Properties predicted by machine learning for known or invented materials (not simulated directly)

When single-layer WSi2N4 supported on Ni(111) is calculated with ML-r2SCAN+rVV10, the unrelaxed work of adhesion is 0.51 J/m^2.